A fitted model's guesses.

Q: What does ML-r²SCAN give for LiSrAsO4 (space group Pna21)?
A: The K<sub>0</sub> is 66 GPa.

Task: estimate the ML-r²SCAN result for SrLi<sub>4</sub>Ca<sub>3</sub>LaAg<sub>3</sub> (space group Pnma, no. 62).
Answer: K<sub>0</sub> 24.9 GPa

Q: What does ML-r²SCAN give for Zr<sub>2</sub>Ti<sub>2</sub>Ga<sub>5</sub>Co<sub>15</sub>Ru<sub>3</sub>Pt<sub>2</sub> (space group I4/mmm, no. 139)?
A: The K<sub>0</sub> is 195 GPa.

Q: What does ML-r²SCAN give for K4SnGeSe6 (space group C2/c)?
A: The K<sub>0</sub> is 16.9 GPa.

Q: What does ML-r²SCAN give for Rh<sub>12</sub>Co<sub>3</sub>Ru<sub>5</sub> (space group Pccm, no. 49)?
A: The K<sub>0</sub> is 272 GPa.

Q: What does ML-r²SCAN give for Ta<sub>5</sub>Mn<sub>4</sub>Nb<sub>2</sub>BW (space group P31m, no. 157)?
A: The K<sub>0</sub> is 221 GPa.

Q: What does ML-r²SCAN give for UTaIr<sub>8</sub>C<sub>8</sub> (space group P4/mmm, no. 123)?
A: The K<sub>0</sub> is 312 GPa.

Q: What does ML-r²SCAN give for La<sub>3</sub>Zn<sub>2</sub>Sb<sub>3</sub>P<sub>3</sub>Pd<sub>7</sub> (space group Cm, no. 8)?
A: The K<sub>0</sub> is 106 GPa.